Formula  Method  Remark  Result
amorphous 55Al2O3-33.3SiO2-11.7La2O3 (mol%)  ML-r2SCAN  a learned potential made the glass  static dielectric constant 10
Pb(001) on HfGeO4(001) (scheelite structure)  ML-r2SCAN+rVV10  this method failed a lab check  ideal work of separation 0.3 J m⁻²